# ML estimates for materials that may not exist (not simulated directly)

Li9La3Ag3As7 (space group P6_3/mmc); ML-HSE06; high-frequency dielectric constant 10.9
Sr3La2UN6 (space group C2/m); ML-DD-r2SCANH with spin-orbit coupling; predicted E_gap 2.14 eV
Cu(111)/CeO2(111) interface; ML-r2SCAN+rVV10 with HSE06 band edges; n-type Schottky barrier 0.80 eV
Ac3Tl6Bi3Mo2S18 (space group Imm2); ML-r2SCAN+rVV10 (remark: without LO-TO splitting); top zone-centre optical mode 431 1/cm
(SiO2)0.72(ZrO2)0.28 glass; ML-r2SCAN (remark: a learned potential made the glass); static relative permittivity εr 6.49
MoCrNi2 (space group P4/mmm), (110) surface; ML-RPBE; H adsorption energy (RPBE) -0.60 eV
amorphous Si59Al37Ti4 oxynitride with 26% N; an ML model of a learned potential; dens. 2.69 g/cm³
Y2Zn3Cu2Os3F28 (space group P-1); ML-r2SCAN; average electron effective mass 22.0 m₀
Ga2PoGeMoSe7 (space group P-1); ML-r2SCAN+rVV10; formation enthalpy -0.48 eV per atom
La8Cu7O19 (space group P-1), at 300 K; ML-r2SCAN+U; phonon thermal conductivity of the isotopically pure crystal 2.68 W/(m·K)
Nb4Mn2Be5Si (space group Amm2); ML-r2SCAN; formation enthalpy -0.30 eV per atom
SbSi (space group Cmcm); ML-r2SCAN; electrical resistivity at 300 K 20.2 micro-ohm cm
La0.55Si0.45O1.386N0.226 glass; ML-r2SCAN (remark: a learned potential made the glass); static relative permittivity εr 16.8
Lu5Si3 contact to Si(100), with segregated S; ML-r2SCAN with HSE06 band edges (remark: this method failed a lab check); n-type Schottky barrier 0.18 eV
Ni2La2O5 (space group Cmce), interstitial H; an ML model of the study of a defect (r2SCAN, against HSE06's band edges) (remark: further charges may be stable); mid-gap defect formation energy in the most favourable chemical-potential limit 1.04 eV
La5AuTe4 (space group I4/m), (1 2 1) surface plane; ML-RPBE; *CO adsorption energy ΔE from RPBE -1.06 eV
Y2ZrGeTe6 (space group P-1), (1 0 1) surface plane; ML-r2SCAN+rVV10; ionization potential 5.12 eV
In2GeTe (space group I-42d), neutral In vacancy, In-rich; ML-r2SCAN; formation enthalpy 2.22 eV
FrMnP (space group P4/nmm); ML-r2SCAN+rVV10; hole mass 0.83 m₀
Sc2AlZn4FeO10 (space group P6_3/mmc); ML-r2SCAN; total (electronic + ionic) dielectric constant 13.5
Sr2CaO3 (space group P-3m1), C substitutional on O; ML-r2SCAN with HSE06 band edges (remark: further charges may be stable); (+1/0) level relative to the valence band maximum 2.23 eV
VAu2 (space group Cmcm), neutral Au-site vacancy, gold-rich environment; ML-r2SCAN; formation enthalpy 1.23 eV
ZrNb2Sr6 (space group C2/m), neutral Sr-site vacancy, strontium-rich environment; ML-r2SCAN; formation enthalpy 1.20 eV
SrBiO2Br (space group Cmcm), Co on Bi's site, in the growth that favours it most; ML-r2SCAN with HSE06 band edges (remark: further charges may be stable); defect formation enthalpy with the Fermi energy at midgap 0.96 eV